Properties predicted by machine learning for known or invented materials (not first-principles results)

Formula; Space group; System; Functional; Energy of formation [eV]
sodalite-type Mg4P6N12S; -; neutral Vac_P, P-rich conditions; ML-r²SCAN; 9.37
Ru4Rb12O19; C2/m; neutral Vac_O, O-rich conditions; ML-r²SCAN; 0.68
AsSiSe3; R-3; neutral Vac_Si, Si-rich conditions; ML-r2SCAN+rVV10; 1.44
LuP3O9; Cc; neutral O vacancy, O-rich; ML-r²SCAN; 4.02
Zn5AgTe4; I4/m; neutral Te vacancy, Te-rich; ML-r²SCAN; 1.88
ordered Al0.25Ga0.75P; P6_3mc; neutral Vac_P, P-rich conditions; ML-r2SCAN+rVV10; 4.15
Mg2Os2O7; I4122; neutral Os vacancy, Os-rich; ML-r²SCAN; 5.61
Ni2In2AlGdO8; P2; neutral Vac_O, O-rich conditions; ML-r²SCAN; 4.42
dirubidium carbonate; Pnma; neutral Vac_O, O-rich conditions; ML-r²SCAN; 4.68
C24H30S2Se4; P-1; neutral Vac_S, S-rich conditions; ML-r²SCAN; 0.70
BaAg2Cr4O12; P4/nbm; neutral Cr vacancy, Cr-rich; ML-r²SCAN; 8.17
Ir5Rh3Sb8Se6S2; R3; neutral Vac_Ir, Ir-rich conditions; ML-r2SCAN+rVV10; 2.97
InMg2CuSe4; I-42m; neutral Vac_Se, Se-rich conditions; ML-r2SCAN+rVV10; 3.14
MgIn2SiN4; P21; neutral N vacancy, N-rich; ML-r²SCAN; 2.59
CaNa2P4O12; Cmm2; neutral Vac_O, O-rich conditions; ML-r²SCAN; 3.95
TiY4N5; Immm; neutral Vac_N, N-rich conditions; ML-r2SCAN+rVV10; 3.46